Machine-learning estimates, not calculations

zinc-blende TeZn, arsenic–lithium complex (As_Zn–Li_Zn)
functional: estimated DFT-HSE06
Eb for neutral pair from neutral constituents (> 0 is attractive): 1.53 eV

wurtzite GaN (P6₃mc), calcium–nitrogen complex (Ca_Ga–Nᵢ)
functional: ML-predicted DFT-HSE06
Eb for Fermi level at the valence band maximum (> 0 is attractive): 1.87 eV

alpha-quartz O₂Si (P3₂21), copper–gallium complex (Cu_Si–Ga_Si)
functional: estimated DFT-HSE06
Eb for (Cu_Si–Ga_Si)[-] formed from Cu_Si[0] + Ga_Si[-] (> 0 is attractive): 0.9 eV

m-HfO₂, cadmium–beryllium complex (Cd_Hf–Beᵢ)
functional: ML-predicted DFT-HSE06
Eb for neutral pair from neutral constituents (> 0 is attractive): 8.14 eV

2H-AlN, sulfur–nickel complex (S_N–Niᵢ)
functional: ML-estimated DFT-HSE06
Eb for Fermi level in the middle of the gap (> 0 is attractive): 0.22 eV

β-N₄Si₃, hafnium–sulfur complex (Hf_Si–S_N)
functional: estimated DFT-HSE06
Eb for neutral pair from neutral constituents (> 0 is attractive): 0.91 eV

baddeleyite (O₂Zr), lithium–scandium complex (Li_Zr–Sc_Zr)
functional: ML-DFT-HSE06
Eb for Fermi level at the conduction band minimum (> 0 is attractive): -0.44 eV

4H-CSi, silver–titanium complex (Ag_Si–Ti_Si)
functional: surrogate DFT-HSE06
Eb for (Ag_Si–Ti_Si)[2-] formed from Ag_Si[2-] + Ti_Si[0] (> 0 is attractive): 0.29 eV

rutile GeO2 (P42/mnm), As on Ge's site next to Sr on Ge's site
functional: surrogate DFT-HSE06
Eb for (As_Ge–Sr_Ge)[0] formed from As_Ge[+] + Sr_Ge[-] (> 0 is attractive): 0.89 eV

rock-salt MgO, carbon–chlorine complex (C_Mg–Cl_O)
functional: surrogate DFT-HSE06
Eb for (C_Mg–Cl_O)[+] formed from C_Mg[0] + Cl_O[+] (> 0 is attractive): 1.26 eV

CaF₂ (Fm3̄m), silicon–potassium complex (Si_Ca–Kᵢ)
functional: estimated DFT-HSE06
Eb for (Si_Ca–Kᵢ)[3-] formed from Si_Ca[2-] + Kᵢ[-] (> 0 is attractive): 2.12 eV

tetragonal O₃SrTi, arsenic–iron complex (As_O–Fe_Ti)
functional: surrogate DFT-HSE06
Eb for (As_O–Fe_Ti)[3-] formed from As_O[-] + Fe_Ti[2-] (> 0 is attractive): 0.25 eV